* tetragonal Ce$_2$N$_2$S (I4/mmm, #139), (103) facet: ML-DFT (r2SCAN) ionization energy 4.50 eV
* triclinic F$_{10}$HInMgSi (P1, #1), (01$\bar{1}$) facet: ML-DFT (r2SCAN) ionization energy 10.02 eV